Formula & Functional & Remark & Rigid work of separation [J/m^2] \\
\hline
WNb/amorphous Al$_{2}$O$_{3}$ interface & ML-r²SCAN & a learned potential made the glass & 2.72 \\
film of crystalline WZnC₂ on amorphous HfO₂, with 4.5 O/nm² at the interface & ML-r²SCAN & a learned potential made the glass & 3.04 \\
largely disordered Ta3Ca on amorphous HfSiO4 & ML-r²SCAN & a learned potential made the glass & 3.25 \\
crystalline Mo$_{3}$WN$_{4}$/amorphous SiO$_{2}$ interface & ML-r²SCAN & a learned potential made the glass & 0.99 \\
NbZr/amorphous ZrO$_{2}$ interface & ML-r²SCAN & a learned potential made the glass & 3.92 \\
Ba$_{3}$Ga/amorphous ZrO$_{2}$ interface & ML-r²SCAN & a learned potential made the glass & 2.84 \\
crystalline AlMo/amorphous Al$_{2}$O$_{3}$ interface & ML-r²SCAN & a learned potential made the glass & 1.98 \\
HfOs/amorphous ZrO$_{2}$ interface, with 7 interfacial O atoms per nm² & ML-r²SCAN & a learned potential made the glass & 3.90 \\
YPb/amorphous HfO$_{2}$ interface & ML-r²SCAN & a learned potential made the glass & 2.49 \\
Co$_{3}$Ca/amorphous SiO$_{2}$ interface & ML-r²SCAN & a learned potential made the glass & 1.94 \\
Hf3Ni on amorphous ZrO2 with 2 O/nm² between them & ML-r²SCAN & a learned potential made the glass & 4.31 \\
Au3Zn on amorphous HfO2 & ML-r²SCAN & a learned potential made the glass & 0.96 \\